Machine-learning estimates, not calculations

Compound & Symmetry & System & Functional & Remark & Result \\
\hline
corundum (Al$_2$O$_3$) & - & (P$_\text{Al}$–Y$_\text{Al}$) defect complex & ML-HSE & shallow levels aren't counted & (4−/2−) level's depth below the conduction band minimum 0.87 eV \\
w-AlN & - & (As$_\text{N}$–As$_\text{N}$) defect complex & ML-HSE & shallow levels aren't counted & (0/+) level's depth below the conduction band minimum 3.63 eV \\
monoclinic HfO2 & P21/c & interstitial N next to interstitial N & ML-HSE & shallow levels aren't counted & (0/2+) level's depth below the conduction band minimum 3.34 eV \\
3C-SiC & F$\bar{4}$3m, #216 & (Au$_\text{C}$–Be$_\text{Si}$) defect complex & ML-estimated HSE & shallow levels aren't counted & (2−/−) level's depth below the conduction band minimum 0.14 eV \\